Values estimated by a neural network for possibly hypothetical materials

Calculations on KMoSbO6 (Ima2) with ML-r2SCAN shifted to the HSE06 gap yield an ideal solar cell efficiency for a 0.5 μm thick absorber with direct absorption only of 0.1 %. Calculations on CsKAs₂P (Fmmm) with ML-r2SCAN+rVV10 shifted to the HSE06 gap yield an ideal solar cell efficiency for a 0.5 μm thick absorber with direct absorption only of 24.6 %. With ML-r2SCAN shifted to the HSE06 gap, we obtain for YAgZnF₆ (P4₂nm) an ideal solar cell efficiency for a 0.5 μm thick absorber with direct absorption only of 0.0 %. Calculations on KHBr2 (I4/mcm) with ML-r2SCAN+rVV10 shifted to the HSE06 gap yield an ideal solar cell efficiency for a 0.5 μm thick absorber with direct absorption only of 0.0 %. With ML-r2SCAN shifted to the HSE06 gap, we obtain for Cd3TeS2 (Cc) an ideal solar cell efficiency for a 0.5 μm thick absorber with direct absorption only of 26.0 %. Calculations on CdBeS2 (Pm) with ML-r2SCAN shifted to the HSE06 gap yield an ideal solar cell efficiency for a 0.5 μm thick absorber with direct absorption only of 1.9 %. With ML-r2SCAN+rVV10 shifted to the HSE06 gap, we obtain for Rb₃AlAs₂ (Ibam) an ideal solar cell efficiency for a 0.5 μm thick absorber with direct absorption only of 20.2 %. Calculations on Mg₄ZnCd₃Sn₈P₁₆ (I4̄) with ML-r2SCAN shifted to the HSE06 gap yield an ideal solar cell efficiency for a 0.5 μm thick absorber with direct absorption only of 26.6 %. Calculations on ScTaRh₂Sb₂ (Pmn2₁) with ML-r2SCAN shifted to the HSE06 gap yield an ideal solar cell efficiency for a 0.5 μm thick absorber with direct absorption only of 15.4 %. With ML-r2SCAN shifted to the HSE06 gap, we obtain for MgSc₂SnS₆ (R3) an ideal solar cell efficiency for a 0.5 μm thick absorber with direct absorption only of 16.8 %. With ML-r2SCAN+U shifted to the HSE06 gap, we obtain for Ag₂TiF₆ (P4₂/mnm) an ideal solar cell efficiency for a 0.5 μm thick absorber with direct absorption only of 0.0 %. With ML-r2SCAN+rVV10 shifted to the HSE06 gap, we obtain for N₁₆H₂₂O₁₄P₄Pr₂ (P1̄) an ideal solar cell efficiency for a 0.5 μm thick absorber with direct absorption only of 0.0 %. With ML-r2SCAN+rVV10 shifted to the HSE06 gap, we obtain for Li₃Ba₂PaSe₆ (C2/m) an ideal solar cell efficiency for a 0.5 μm thick absorber with direct absorption only of 5.8 %. Calculations on Si₂₀H₁₈F₈I₂N₄O₂ (P1̄) with ML-r2SCAN+rVV10 shifted to the HSE06 gap yield an ideal solar cell efficiency for a 0.5 μm thick absorber with direct absorption only of 1.6 %. Calculations on BiGaF6 (R-3) with ML-r2SCAN shifted to the HSE06 gap + spin-orbit coupling yield an ideal solar cell efficiency for a 0.5 μm thick absorber with direct absorption only of 0.1 %. With ML-r2SCAN shifted to the HSE06 gap, we obtain for ZnBeTe₂ (Cm) an ideal solar cell efficiency for a 0.5 μm thick absorber with direct absorption only of 3.2 %. Calculations on Ac₂La₄Te₃H₆Se₃ (P1) with ML-r2SCAN shifted to the HSE06 gap yield an ideal solar cell efficiency for a 0.5 μm thick absorber with direct absorption only of 8.8 %. With ML-r2SCAN+rVV10 shifted to the HSE06 gap, we obtain for C₁₁H₂₀Br₂O₃ (P1) an ideal solar cell efficiency for a 0.5 μm thick absorber with direct absorption only of 0.0 %. Calculations on Na₄La₃BiO₈ (R3̄m) with ML-r2SCAN shifted to the HSE06 gap yield an ideal solar cell efficiency for a 0.5 μm thick absorber with direct absorption only of 0.0 %. Calculations on BaMgPdO₃ (Imm2) with ML-r2SCAN shifted to the HSE06 gap yield an ideal solar cell efficiency for a 0.5 μm thick absorber with direct absorption only of 4.1 %. With ML-r2SCAN+U shifted to the HSE06 gap, we obtain for CuNiTeO₆ (Pc) an ideal solar cell efficiency for a 0.5 μm thick absorber with direct absorption only of 26.5 %. With ML-r2SCAN shifted to the HSE06 gap + spin-orbit coupling, we obtain for Rb₂Pa₂O₅F₂ (I4/mmm) an ideal solar cell efficiency for a 0.5 μm thick absorber with direct absorption only of 0.0 %. With ML-r2SCAN+rVV10 shifted to the HSE06 gap, we obtain for C₁₄H₁₀Cd₂S₂ (P1̄) an ideal solar cell efficiency for a 0.5 μm thick absorber with direct absorption only of 1.3 %. With ML-r2SCAN+U shifted to the HSE06 gap, we obtain for La₂MnHfO₆ (P4/mmm) an ideal solar cell efficiency for a 0.5 μm thick absorber with direct absorption only of 1.3 %. With ML-r2SCAN+U shifted to the HSE06 gap, we obtain for Bi₂W₆O₁₃ (C2/m) an ideal solar cell efficiency for a 0.5 μm thick absorber with direct absorption only of 18.6 %. With ML-r2SCAN+U shifted to the HSE06 gap, we obtain for Rb2CrF6 (Fm-3m) an ideal solar cell efficiency for a 0.5 μm thick absorber with direct absorption only of 0.6 %. Calculations on ZnCd₆Fe₈O₂₁ (P6₁) with ML-r2SCAN+U shifted to the HSE06 gap yield an ideal solar cell efficiency for a 0.5 μm thick absorber with direct absorption only of 24.4 %. With ML-r2SCAN shifted to the HSE06 gap, we obtain for IrNSe (P2₁3) an ideal solar cell efficiency for a 0.5 μm thick absorber with direct absorption only of 5.5 %. Calculations on BaAlP₅W₄O₂₇ (P3₂21) with ML-r2SCAN shifted to the HSE06 gap yield an ideal solar cell efficiency for a 0.5 μm thick absorber with direct absorption only of 0.1 %. With ML-r2SCAN shifted to the HSE06 gap + spin-orbit coupling, we obtain for WGeSe₂S₂ (P3m1) an ideal solar cell efficiency for a 0.5 μm thick absorber with direct absorption only of 12.4 %. With ML-r2SCAN+rVV10 shifted to the HSE06 gap, we obtain for HgPdCl6 (P-31c) an ideal solar cell efficiency for a 0.5 μm thick absorber with direct absorption only of 10.2 %. With ML-r2SCAN+rVV10 shifted to the HSE06 gap, we obtain for Na₂ZnSnTe₄ (P6₃) an ideal solar cell efficiency for a 0.5 μm thick absorber with direct absorption only of 21.7 %.